Calculated results with some random noise added

Compound, Space group, Case, Functional, Remark, Result
tetragonal SnO, -, complex formed by a H interstitial defect and a H interstitial defect, approximate HSE06, -, (2+/0) level relative to the valence band maximum 0.6 eV
baddeleyite-type HfO2, -, complex formed by Si at the Hf position and Lu at the Hf position, approximate HSE06, some electrons of Lu_Hf–Si_Hf(-2) may be the host's own, (1-/2-) level relative to the valence band maximum 5.38 eV
monoclinic Ga2O3, -, Fe at the Ga position, approximate HSE06, -, (0/1-) level relative to the valence band maximum 4 eV
wurtzite GaN, "P63mc, #186", Fe at the Ga position, approximate HSE06, -, (0/1-) level relative to the valence band maximum 2.83 eV
theta-Al2O3, "C2/m, #12", complex formed by the O vacancy and the Al vacancy, approximate HSE06, -, (2-/3-) level relative to the valence band maximum 5.64 eV
c-Si, -, complex formed by a C interstitial defect and substitutional Zn, approximate HSE06, Zn_Si–C_i(0) can rearrange into a lower defect; Zn_Si–C_i(0) has rearranged away from the named sites; the host may rearrange around Zn_Si–C_i(0); Zn_Si–C_i can rearrange into a lower defect, (0/1-) level relative to the valence band maximum 1.17 eV
rutile GeO2, -, complex formed by the Ge vacancy and As at the Ge position, approximate HSE06, As_Ge–v_Ge can rearrange into a lower defect, (2-/3-) level relative to the valence band maximum 1.57 eV
baddeleyite (ZrO2), -, complex formed by Ge at the Zr position and Cl at the O position, approximate HSE06, -, (1+/1-) level relative to the valence band maximum 4.04 eV
hexagonal La2O3, -, complex formed by an O self-interstitial and Zr at the La position, approximate HSE06, -, (1+/1-) level relative to the valence band maximum 2.33 eV
wurtzite BeO, -, complex formed by the Be vacancy and B at the Be position, approximate HSE06, -, (1+/0) level relative to the valence band maximum 1.8 eV
zircon (ZrSiO4), -, complex formed by the O vacancy and Al at the Si position, approximate HSE06, -, (0/1-) level relative to the valence band maximum 3.58 eV
wurtzite AlN, P63mc, Hf on Al's site next to a vacancy of N, approximate HSE06, Hf_Al–v_N(+4) may not be converged; at or just beyond a band edge in HSE06, (4+/3+) level relative to the valence band maximum 0.4 eV
ordered Hf0.5Zr0.5O2, "Pc, #7", "complex formed by the Hf vacancy and W at the Hf position, ordered arrangement of the alloy atoms", approximate HSE06, W_Hf–v_Hf(-4) may not be converged; W_Hf–v_Hf can rearrange into a lower defect; a level of W_Hf–v_Hf may be missing, (3-/4-) level relative to the valence band maximum 4.44 eV
α-quartz SiO2, "P3221, #154", complex formed by Sn at the Si position and N at the O position, approximate HSE06, -, (0/1-) level relative to the valence band maximum 3.96 eV
4H-SiC, P63mc, Cl on C's site next to Mg on Si's site, approximate HSE06, -, (1+/0) level relative to the valence band maximum 2.37 eV
α-CaF2, -, complex formed by a H interstitial defect and a H interstitial defect, approximate HSE06, -, (0/2-) level relative to the valence band maximum 7.88 eV